Surrogate-model predictions (not calculations)

Within an ML model of a dielectric-dependent hybrid+SOC, the yttrium scandate/sodium antimonate interface grown on SrTiO3(001) (remark: this method failed a lab check) is found to have a conduction-band edge of the second layer above that of the first layer of -4.04 eV.

Within ML-r2SCAN meta-GGA, Mg8VNi2Ag2Ru (Pmmn, No. 59) is found to have a plasma frequency ω_p of 2.98 eV.

Within ML-r2SCAN+D3, amorphous Si13Ga17Se49Te21 (remark: a learned potential made the glass) is found to have a per-atom formation energy of -0.32 eV per atom.

Within ML-HSE06 hybrid DFT, AgCoS2 (R-3m, No. 166) is found to have an optical dielectric constant of 9.7.

Ag2BiZn2GaTe2S12 (I41/acd, No. 142) (temperature: 300) was studied in ML-r2SCAN meta-GGA, where its directionally averaged lattice thermal conductivity κ_l at room temperature for a monoisotopic composition (Peierls–Boltzmann equation, r2SCAN) equals 0.70 W/m·K.

Within ML-r2SCAN+rVV10, the indium (101)/diniobium carbide (0001) interface (remark: this method failed a lab check) is found to have an ideal work of separation (W_sep) of 3.12 J/m².

Cd4OSe3 (Cmce, No. 64) was studied in ML-r2SCAN meta-GGA, where its K_0 equals 61 GPa.

Within ML-r2SCAN meta-GGA, Cu as a dilute alloying solute in In (P63/mmc, No. 194) is found to have a solution energy relative to the elemental solute of 0.75 eV.